Machine-learning estimates, not calculations

Ni(001) in contact with W-terminated W$_2$B(001) was studied in surrogate r2SCAN+rVV10 (remark: this method has passed no lab check, and failed one on pairs that react), where its work of separation (WoS) equals 5.3 J/m^2.
Within surrogate r2SCAN+rVV10, P-3m1 MgO2H2(0001) on Pnma MoO3(100) is found to have a work of interfacial separation of 0.4 J/m^2.
Within surrogate r2SCAN+rVV10, Cu(100) on Zr$_5$Te$_4$(110) is found to have a work of interfacial separation of 1.7 J/m^2.
Within surrogate r2SCAN+rVV10, BP(110) on BeF$_2$(10$\bar{1}$0) is found to have a work of interfacial separation of 1.1 J/m^2.
YIr$_2$(111) on YH$_2$(111) was studied in surrogate r2SCAN+rVV10, where its work of interfacial separation equals 2.4 J/m^2.
NdB$_6$(111) on Li$_3$PO$_4$(100) was studied in surrogate r2SCAN+rVV10 (remark: this method failed a lab check: work of separation), where its work of interfacial separation equals 0.7 J/m^2.
Be(10$\bar{1}$1) on Pd$_{13}$Te$_3$(100) was studied in surrogate r2SCAN+rVV10, where its work of interfacial separation equals 3.7 J/m^2.
Within surrogate r2SCAN+rVV10, TiSe(10$\bar{1}$0) on ThNi$_2$(0001) is found to have a work of interfacial separation of 2.6 J/m^2.
Within surrogate r2SCAN+rVV10, TiB$_2$(10$\bar{1}$2) on SrAgP(10$\bar{1}$0) (remark: this method failed a lab check: work of separation) is found to have a work of interfacial separation of 2.1 J/m^2.
Within surrogate r2SCAN+rVV10, Ti$_3$B$_4$(001) on Co$_2$AlSi$_2$(11$\bar{2}$0) is found to have a work of interfacial separation of 3.3 J/m^2.
Within surrogate r2SCAN+rVV10, Ta(111) on Ge$_2$As$_2$Te$_5$(0001) (remark: this method failed a lab check: work of separation) is found to have a work of interfacial separation of 3.2 J/m^2.
Pm-3m ThRh3(110) on I4/mmm TiH2(101) was studied in surrogate r2SCAN+rVV10, where its work of interfacial separation equals 3.5 J/m^2.
Ag(111) on Ni$_3$P(110) was studied in surrogate r2SCAN+rVV10, where its work of interfacial separation equals 2.1 J/m^2.
Within surrogate r2SCAN+rVV10, Nb$_3$Si$_2$(100) on InI(001) (remark: this method failed a lab check: work of separation) is found to have a work of interfacial separation of 1.6 J/m^2.
Cu(100) on HfSi(110) was studied in surrogate r2SCAN+rVV10, where its work of interfacial separation equals 3.1 J/m^2.
Within surrogate r2SCAN+rVV10, MgPd(110) on Pd$_2$Si(10$\bar{1}$0) is found to have a work of interfacial separation of 2.8 J/m^2.
R3m NiS(11-20) on P4/nmm CuMnAs(001) was studied in surrogate r2SCAN+rVV10, where its work of interfacial separation equals 2.2 J/m^2.
Within surrogate r2SCAN+rVV10, cubic CuI(100) on PbZrO$_3$(001) is found to have a work of interfacial separation of 0.7 J/m^2.
GdScO$_3$(100) on Rb$_2$Se(110) was studied in surrogate r2SCAN+rVV10, where its work of interfacial separation equals 0.9 J/m^2.
TiC(100) on TiGa$_3$(001) was studied in surrogate r2SCAN+rVV10, where its work of interfacial separation equals 2.4 J/m^2.
Within surrogate r2SCAN+rVV10, Sn(100) on WSe$_2$(0001) (remark: this method failed a lab check: work of separation) is found to have a work of interfacial separation of 0.4 J/m^2.
Within surrogate r2SCAN+rVV10, Ta(100) on Cu$_2$CdGeS$_4$(110) (remark: this method failed a lab check: work of separation) is found to have a work of interfacial separation of 3.3 J/m^2.
ScB$_{12}$(111) on ScB$_2$(0001) was studied in surrogate r2SCAN+rVV10, where its work of interfacial separation equals 7.3 J/m^2.
TiN(100) on TaRu(110) was studied in surrogate r2SCAN+rVV10, where its work of interfacial separation equals 3.1 J/m^2.